# Output of a DFT surrogate for materials that may not exist (not calculations)

LiNa₄SbO₅ (C2); ML-r²SCAN + SOC; coefficient α of the SOC-induced valence-band spin splitting: 0.0567 eV Å
sodium beryllate (Na₂BeO₂) (I4̄); ML-r²SCAN + SOC; coefficient α of the SOC-induced valence-band spin splitting: 0.0383 eV Å
CaLiScTe₃ (Pnma); ML-r²SCAN + SOC; coefficient α of the SOC-induced valence-band spin splitting: 0.0000 eV Å
Sc3TlAsS8 (P-1); ML-r²SCAN + SOC; coefficient α of the SOC-induced valence-band spin splitting: 0.0000 eV Å
LaAl₂As₃ (Cmc2₁); ML-r²SCAN + SOC; coefficient α of the SOC-induced valence-band spin splitting: 0.1322 eV Å
ordered BiSe₀.₅S₂.₅ (Cmcm); ML-r²SCAN + SOC; coefficient α of the SOC-induced valence-band spin splitting: 0.0000 eV Å
C₂₀H₁₈N₂O₂S₂ (P1̄); ML-r²SCAN + SOC; coefficient α of the SOC-induced valence-band spin splitting: 0.0000 eV Å
K₂Zn₁₃Se₁₄ (P4̄m2); ML-r²SCAN + SOC; coefficient α of the SOC-induced valence-band spin splitting: 0.0723 eV Å